## InGaP₂(001)/AgZn interface
ML-r²SCAN results
interfacial energy: 0.61 J/m^2

## 3C-SiC(100)/PdSi interface
ML-r²SCAN results
interfacial energy: 1.47 J/m^2

## BeTe(001)/Pd₂Ga interface
ML-r²SCAN results
interfacial energy: 0.95 J/m^2

## β-Ga₂O₃(-201)/TaAl₃ interface
ML-r²SCAN results
interfacial energy: -2.83 J/m^2

## GaP(110)/HfC interface
ML-r²SCAN results
interfacial energy: 0.72 J/m^2

## Er3Si5 on Ga2AsSb(001)
ML-r²SCAN results
interfacial energy: 0.17 J/m^2

## AlGaN₂(0001)/Ca₅Si₃ interface
ML-r²SCAN results
interfacial energy: 0.84 J/m^2

## CdSe(000-1)/NbAl₃ interface
ML-r²SCAN results
interfacial energy: 0.84 J/m^2

## CdTe(110)/TiB interface
ML-r²SCAN results
interfacial energy: 1.45 J/m^2

## F-terminated diamond(100)/La₂Sb interface
ML-r²SCAN results
interfacial energy: -3.34 J/m^2

## AlGaN₂(0001)/TiCu interface
ML-r²SCAN results
interfacial energy: -0.60 J/m^2

## GaAs(110)/Nb₄N₅ interface
ML-r²SCAN results
interfacial energy: 1.71 J/m^2